Estimates, from a fitted model

# ML-estimated incompressibility [GPa]; ML-estimated melting point [kelvin]; ML-estimated thermal conductivity [W/(m K)]; ML-estimated Debye characteristic temperature [K]
Mg0.975Fe0.102Si0.8298Ge0.0922O2.974: 154 1652 5.9 750
P2S3: 13.7 576 2.91 230
Bi3Te4: 34.2 838 5.6 160
Sc2Se2.76S0.24: 60 1721 1.92 300
NiH2SeO5: 54 843 3.06 400
WI3: 16.4 860 1.59 110
CdPt: 154 1547 156 230
LiSmEu6O11: 131 2111 2.90 370